{"formula": "1L GeSe in contact with Rh (111)", "xc": "ML-r2SCAN+rVV10 with HSE06 band edges", "remark": "this method failed a lab check", "n-type SBH [eV]": 0.79}
{"formula": "amorphous Ga15Sb59Te26", "xc": "ML-r2SCAN+rVV10", "remark": "a learned potential made the glass", "dens. [g/cc]": 5.93}
{"formula": "amorphous Ba42Ga38Nb20 oxide", "xc": "ML-r2SCAN+rVV10", "remark": "a learned potential made the glass", "formation energy [eV/atom]": -2.73}
{"formula": "Fm-3m Fe3Si (111) on top of C2/m NbTe2 (20-1)", "xc": "ML-r2SCAN+rVV10", "remark": "this method failed a lab check", "ideal work of separation [J m-2]": 1.93}